Surrogate-model predictions for real and hypothetical materials:

Ga4Al8SrRa2O21 (Pnma, #62), temp. 300 K by ML-DFT-r2SCAN => lattice heat conductivity 3.08 W m-1 K-1
Hf4TiPt2O12 (P2_1/m, #11), temp. 300 K by ML-DFT-r2SCAN => lattice heat conductivity 6.0 W m-1 K-1
Cu2BaO4 (I4_1/a, #88), temp. 300 K by ML-DFT-r2SCAN => lattice heat conductivity 7.8 W m-1 K-1
PbAsO2Cl (Cmcm), at 300 K by ML-DFT-r2SCAN => lattice heat conductivity 1.64 W m-1 K-1
W2AlAgO8 (P2/c, #13), temp. 300 K by ML-DFT-r2SCAN => lattice heat conductivity 2.65 W m-1 K-1
MgCaK12O8 (P6_3/mmc, #194), temp. 300 K by ML-DFT-r2SCAN => lattice heat conductivity 1.81 W m-1 K-1
MgAl4As4Te (P21), at 300 K by ML-DFT-r2SCAN => lattice heat conductivity 19.5 W m-1 K-1
Ga4Se3 (Pnnm), at 300 K by ML-r2SCAN+rVV10 => lattice heat conductivity 1.31 W m-1 K-1
KHf2SbS6 (P-31m), at 300 K by ML-DFT-r2SCAN => lattice heat conductivity 1.52 W m-1 K-1
GaIn3Al2P6 (Pnma, #62), temp. 300 K by ML-r2SCAN+rVV10 => lattice heat conductivity 16.7 W m-1 K-1
Mg2PdO4 (P-1), at 300 K by ML-DFT-r2SCAN => lattice heat conductivity 24.6 W m-1 K-1
Ba2GeSiP4 (I-4, #82), temp. 300 K by ML-DFT-r2SCAN => lattice heat conductivity 1.90 W m-1 K-1